Machine-learning estimates, not calculations

formula & method & remark & interface separation energy [J/m²] \\
\hline
trigonal CaO$_{2}$H$_{2}$(0001) covered by hexagonal Ti$_{2}$GaC(10$\bar{1}$0) & surrogate r2SCAN+rVV10 & this method failed a lab check: work of separation & 0.83 \\
tetragonal Mo$_{2}$B(101) covered by tetragonal MnAl(001) & surrogate r2SCAN+rVV10 & - & 4.71 \\
trigonal Mg$_{3}$Nb$_{6}$O$_{11}$(11$\bar{2}$0) covered by monoclinic PbTi$_{3}$O$_{7}$(100) & surrogate r2SCAN+rVV10 & - & 1.99 \\
Pnma NiSi(011) on Pnma Fe3C(010) & surrogate r2SCAN+rVV10 & - & 3.58 \\
rhombohedral MoS$_{2}$(0001) covered by tetragonal SnF$_{4}$(001) & surrogate r2SCAN+rVV10 & - & 0.19 \\
Pm-3m NdCd(100) on C2/m Pt3Si(110) & surrogate r2SCAN+rVV10 & - & 3.97 \\
monoclinic Co$_{2}$Al$_{9}$(011) covered by trigonal TiSe$_{2}$(0001) & surrogate r2SCAN+rVV10 & - & 1.19 \\
α-BiTaO$_{4}$(010) covered by hexagonal AlN(11$\bar{2}$0) & surrogate r2SCAN+rVV10 & - & 1.79 \\
I4/mmm SnF4(001) on Pnma BaH2(100) & surrogate r2SCAN+rVV10 & - & 1.09 \\
P63/mmc NiSb(0001) on R-3m KYS2(0001) & surrogate r2SCAN+rVV10 & this method failed a lab check: work of separation & 0.34 \\
α-MoGe$_{2}$(001) covered by hexagonal Sm(0001) & surrogate r2SCAN+rVV10 & - & 3.49 \\
scheelite-type HfGeO$_{4}$(001) covered by orthorhombic TiSi(210) & surrogate r2SCAN+rVV10 & this method failed a lab check: work of separation & 1.41 \\
Fm-3m VN(100) on R-3m LiCoO2(0001) & surrogate r2SCAN+rVV10 & this method failed a lab check: work of separation & 0.87 \\
Fm-3m Rh(111) on Fm-3m Rb2O(111) & surrogate r2SCAN+rVV10 & this method failed a lab check: work of separation & 0.72 \\
cubic Pd$_{3}$Sn(111) covered by CsCl-type ThTe(111) & surrogate r2SCAN+rVV10 & - & 2.91 \\
C15 NdMg$_{2}$(100) covered by hexagonal Tm(0001) & surrogate r2SCAN+rVV10 & - & 2.14 \\